{"compound": "amorphous Al44Hf30Sr16Sb10 oxide", "method": "ML-r²SCAN+rVV10", "remark": "a learned potential made the glass", "Young's modulus [GPa]": 117}
{"compound": "amorphous C58B36N6 at 3.259 g/cm³", "method": "ML-r²SCAN+rVV10", "remark": "a learned potential made the glass", "Young's modulus [GPa]": 664}
{"compound": "amorphous In33Ge5As7Se55", "method": "ML-r²SCAN+rVV10", "remark": "a learned potential made the glass", "Young's modulus [GPa]": 32.7}
{"compound": "amorphous Ti71Fe29 at 2.315 g/cm³", "method": "ML-r²SCAN+rVV10", "remark": "a learned potential made the glass", "Young's modulus [GPa]": 108}